Formula  Symmetry  Functional  Remark  Result
Mo6ErSe8  R-3  ML-r²SCAN  -  Debye temperature (ΘD) 276 K
Ni(001) on TaSi2(10−11) (C40 structure)  -  ML-r2SCAN+rVV10  this method failed a lab check  Young contact angle θY 57 degrees
C12H12Cl6O4  P-1  ML-r2SCAN+rVV10  -  elastic tensor component C12 10 GPa
Al2CuIn4W  P4/mmm  ML-r²SCAN  -  interband part of Im ε(ω) at a photon energy of 1.25 eV 26.1